Estimates, from a fitted model

ML-estimated elastic modulus E [GPa]:
FeGa$_5$Sn | 120
V8Ti2NO9 | 243
Au$_{0.7}$Ni$_{0.74}$Pt$_{0.34}$Zn$_{0.22}$ | 152
C$_5$HfSrTaTiZr | 325
CrN$_{0.9603}$C$_{0.0097}$ | 449
Co$_2$Ru | 304
NiP$_2$Pd$_7$Te$_2$ | 92
C3Cr2Ce0.02Dy1.98 | 189
Ga$_{3.7}$Rh$_{0.3}$ | 99
Ge$_2$S$_{15}$Si$_4$Yb$_2$ | 47.2
V$_3$Ag$_{0.4}$Te$_{0.6}$ (space group Pm$\bar{3}$n, cubic) | 164
Co$_2$Sb$_2$ZnZr | 145
V$_{0.4}$Nb$_{0.6}$C$_{0.88}$ | 447
NiAg (space group Pm-3m) | 124
Lu2Ge2Fe | 149
Bi$_2$C$_9$Mn$_8$O | 122
CaGd2Ga2O7 | 160
Cr$_2$Fe$_{0.01}$Nb$_{0.15}$Ti$_{0.84}$ | 205
AuFe$_2$P$_2$ | 198
Al2.52Pt1.48 | 172
TiC0.235N0.705 | 466
Ga$_4$O$_{10}$SbV | 150
BrNb | 47.1
Pt$_{0.1}$Rh$_{0.9}$ | 333
Mn$_6$Sb$_8$Sr$_3$ | 65
MoNd$_3$Te$_2$ | 74
La$_{0.07}$Y$_{0.93}$Te$_2$ | 74
MoO$_4$Sn | 233
Mn$_3$NTi$_2$W$_4$ | 293
Hf0.6Nb0.4B2 | 552
AgAs$_2$LaMg | 91
Ti$_2$AlC$_{0.23}$N$_{0.77}$ | 287